Output of a DFT surrogate for known or invented materials

Cu2Ga2PbS8Sn [P1, #1] was studied in ML-DD-RSH-CAM with spin-orbit coupling, where its estimated energy gap equals 1.92 eV.
Ba3YPuO7 [P-6m2] was studied in ML-r²SCAN, where its incompressibility equals 97 GPa.
Rh(001) on LaScO3(100) was studied in ML-r²SCAN+rVV10 with HSE06 band edges, where its n-type Schottky barrier height equals 2.67 eV.
Within ML-HSE06, Pt6SbSc [P4/mmm, #123] is found to have an estimated energy gap of 0.00 eV.
Within ML-r²SCAN, a-La0.36Al0.32Si0.32O1.66 (remark: a learned potential made the glass) is found to have an estimated energy gap including band tails of 4.39 eV.
a-Si0.22As0.14S0.64 was studied in ML-r²SCAN+rVV10 (remark: a learned potential made the glass), where its elastic modulus (E) equals 12.2 GPa.
a LaCuO2(11-20)/In4Sn3O12(001) heterostructure was studied in ML-r²SCAN+rVV10 with HSE06 band edges, where its VBO (LaCuO2 − In4Sn3O12) equals 1.88 eV.
The (10-17) surface of Sn15GeS32 [R-3m] (from the bulk band edges) was studied in ML-r²SCAN, where its VBM depth below vacuum equals 6.57 eV.
Co2Cu3Fe8Ga9Y12 [P4/mmm, #123] was studied in ML-r²SCAN, where its free-carrier plasma frequency equals 2.05 eV.
Within ML-r²SCAN, LiSe2Zr [R-3m, #166] is found to have a formation energy from the elements of -1.53 eV per atom.
Within ML-r²SCAN+rVV10, Pm-3m FeCo(110) on Pm-3m YZn(111) (remark: this method failed a lab check) is found to have an interfacial work of separation of 3.19 J/m².
Within ML-r²SCAN+rVV10, C15H15F3O [P21, #4] is found to have an average electron effective mass of 6.6 m0.